Surrogate-model predictions

We ran ML-predicted r2SCAN+rVV10 on a Cmcm AgCuS(010)/I4̄2d CuGaTe₂(110) junction and found that its work of separation is 0.42 J/m².
When CuPd(110) on a litharge-structured PbO(001) substrate is calculated with ML-predicted r2SCAN+rVV10 (remark: this method failed a lab check: a work of adhesion's change between two substrates), the work of separation is 1.14 J/m².
When a Pm3̄m TiRu(110)/P2₁/m Ir₄Si₅(001) junction is calculated with ML-predicted r2SCAN+rVV10, the work of separation is 3.97 J/m².
When a P6̄2m Pd₂Si(0001)/Pnma SrZnO₂(001) junction is calculated with ML-predicted r2SCAN+rVV10 (remark: this method failed a lab check: work of separation), the work of separation is 1.75 J/m².